Estimates, from a fitted model

For each compound: ML-estimated energy gap [eV]; ML-estimated dielectric constant
PbTe0.45Se0.315O0.035S0.2: 0.38 285
Ag2Se2O5: 3.42 10.5
Nb(ICl)2: 1.43 7.9
Tl1.2Cs0.8Te: 1.36 15.3
Hg0.8Zn0.2S: 1.10 17.7
Cd0.4Sr0.6O: 3.26 15.6
BY7O12: 5.88 13.9
Rb3Tb3LuFe2O16: 1.69 11.3